Machine-learning estimates for possibly hypothetical materials (not calculations).

At the ML-DFT-r2SCAN level, Si0.41Al0.35Sr0.24O0.843N0.495 glass (remark: a learned potential made the glass) shows a formation energy of -2.38 eV/atom. According to ML-DFT-r2SCAN, amorphous Si–Sc–O–N (24.1 at.% Si, 13.6 at.% Sc, 49.9 at.% O and 12.5 at.% N) (remark: a learned potential made the glass) has a formation energy of -2.76 eV/atom. At the ML-r²SCAN+D3 level, Ge37Ga15Te39Se9 glass (remark: a learned potential made the glass) shows a formation energy of -0.07 eV/atom. At the ML-DFT-r2SCAN level, amorphous As54Al36Y10 oxide (remark: a learned potential made the glass) shows a formation energy of -2.53 eV/atom. At the ML-r²SCAN+D3 level, Si10Ga10S80 glass (remark: a learned potential made the glass) shows a formation energy of -0.27 eV/atom. According to ML-DFT-r2SCAN, Mg0.66Si0.34O0.925N0.276 glass (remark: a learned potential made the glass) has a formation energy of -2.44 eV/atom. According to ML-r²SCAN+D3, Si13Ge8Sb4Se75 glass (remark: a learned potential made the glass) has a formation energy of -0.20 eV/atom. At the ML-DFT-r2SCAN level, amorphous Si51Rh42Y7 oxynitride with 20% N (remark: a learned potential made the glass) shows a formation energy of -2.22 eV/atom. At the ML-DFT-r2SCAN level, 47.9MgO-19.8Y2O3-25.1SiO2-7.2TiO2 glass (mol%) (remark: a learned potential made the glass) shows a formation energy of -3.25 eV/atom. According to ML-DFT-r2SCAN, 57SiO2-21.2Al2O3-11.3Sc2O3-10.6TiO2 glass (mol%) (remark: a learned potential made the glass) has a formation energy of -3.12 eV/atom. At the ML-DFT-r2SCAN level, 79Ga2O3-21Y2O3 glass (mol%) (remark: a learned potential made the glass) shows a formation energy of -2.53 eV/atom. At the ML-r²SCAN+D3 level, Te14Se86 glass (remark: a learned potential made the glass) shows a formation energy of 0.09 eV/atom. At the ML-DFT-r2SCAN level, Ti0.69Ta0.16Si0.15O1.314N0.511 glass (remark: a learned potential made the glass) shows a formation energy of -2.27 eV/atom. According to ML-r²SCAN+D3, Si16Ge9Te45Se30 glass (remark: a learned potential made the glass) has a formation energy of -0.10 eV/atom. According to ML-DFT-r2SCAN, Y0.7Si0.3O1.437N0.142 glass (remark: a learned potential made the glass) has a formation energy of -3.35 eV/atom. At the ML-r²SCAN+D3 level, As48Ge14S38 glass (remark: a learned potential made the glass) shows a formation energy of -0.05 eV/atom. According to ML-r²SCAN+D3, amorphous Ge15As24Se61 (remark: a learned potential made the glass) has a formation energy of -0.09 eV/atom. According to ML-r²SCAN+D3, amorphous Ge26Ga8S41Te25 (remark: a learned potential made the glass) has a formation energy of -0.23 eV/atom. At the ML-DFT-r2SCAN level, Si0.9Al0.1O1.165N0.523 glass (remark: a learned potential made the glass) shows a formation energy of -2.25 eV/atom. According to ML-DFT-r2SCAN, Si0.62Mg0.27Y0.11O0.908N0.511 glass (remark: a learned potential made the glass) has a formation energy of -2.30 eV/atom. At the ML-DFT-r2SCAN level, amorphous S70Sr30 oxide (remark: a learned potential made the glass) shows a formation energy of -2.41 eV/atom. At the ML-DFT-r2SCAN level, 90.8SiO2-7.1SrO-2Al2O3 glass (mol%) (remark: a learned potential made the glass) shows a formation energy of -2.95 eV/atom. According to ML-r²SCAN+D3, As44Sb24Se19Te13 glass (remark: a learned potential made the glass) has a formation energy of 0.04 eV/atom. At the ML-r²SCAN+D3 level, amorphous Ga19Si2S67Te12 (remark: a learned potential made the glass) shows a formation energy of -0.28 eV/atom. According to ML-DFT-r2SCAN, 48.9La2O3-47.3SiO2-3.8Y2O3 glass (mol%) (remark: a learned potential made the glass) has a formation energy of -3.47 eV/atom. At the ML-DFT-r2SCAN level, 90SiO2-10MgO glass (mol%) (remark: a learned potential made the glass) shows a formation energy of -2.91 eV/atom. At the ML-r²SCAN+D3 level, Ge35Si11S54 glass (remark: a learned potential made the glass) shows a formation energy of -0.31 eV/atom. According to ML-DFT-r2SCAN, amorphous As56Ti44 oxynitride with 18% N (remark: a learned potential made the glass) has a formation energy of -2.02 eV/atom. At the ML-DFT-r2SCAN level, amorphous Si69Sc31 oxide (remark: a learned potential made the glass) shows a formation energy of -3.12 eV/atom. According to ML-DFT-r2SCAN, amorphous Y69Al17Sb14 oxide (remark: a learned potential made the glass) has a formation energy of -3.27 eV/atom. According to ML-DFT-r2SCAN, amorphous Si96Ta4 oxide (remark: a learned potential made the glass) has a formation energy of -2.92 eV/atom. At the ML-r²SCAN+D3 level, Sb12Ge20As4Se64 glass (remark: a learned potential made the glass) shows a formation energy of -0.16 eV/atom.